Estimates for ideal, clean interfaces

P42/mnm SnO2(100) on P21/c LaTaO4(100)
functional: surrogate r2SCAN+rVV10
work of separation: 0.93 J m⁻²

C2/c BiO2(100)/P-4m2 InGaP2(100) [zincblende (110)] interface
functional: surrogate r2SCAN+rVV10
work of separation: 1.36 J m⁻²

Pm-3n Nb3Te(110) on Pnma Ni2Si(100)
functional: surrogate r2SCAN+rVV10
work of separation: 4.91 J m⁻²

R-3m Bi3Se4(0001)/Imm2 Cu2SnTe3(101) interface
functional: surrogate r2SCAN+rVV10
work of separation: 0.46 J m⁻²

I4/mcm TiSb2(110) on P63/mmc Pm(0001)
functional: surrogate r2SCAN+rVV10
work of separation: 2.34 J m⁻²

Os(0001) on SnO2-ended BaSnO3(001) (cubic perovskite structure)
functional: surrogate r2SCAN+rVV10
remark: this method failed a lab check: a work of adhesion's change between two substrates
work of separation: 2.29 J m⁻²

Pnnm FeAs2(010)/Cmce Ba2PdF6(100) interface
functional: surrogate r2SCAN+rVV10
work of separation: 0.65 J m⁻²

Pm-3m LaMg(100) on Fm-3m Pb(111)
functional: surrogate r2SCAN+rVV10
work of separation: 1.79 J m⁻²

P63mc GaN(0001)A/P63/mmc Zr2N2S(0001) interface
functional: surrogate r2SCAN+rVV10
work of separation: 3.02 J m⁻²

Pm-3m YbIn(110)/I4/mmm In(101) interface
functional: surrogate r2SCAN+rVV10
work of separation: 1.62 J m⁻²

Pm-3m RuAl(100)/P4/nmm ZrSiSe(001) interface
functional: surrogate r2SCAN+rVV10
work of separation: 2.32 J m⁻²

Pm-3m VRh3(100)/Fm-3m Ir(110) interface
functional: surrogate r2SCAN+rVV10
work of separation: 6.26 J m⁻²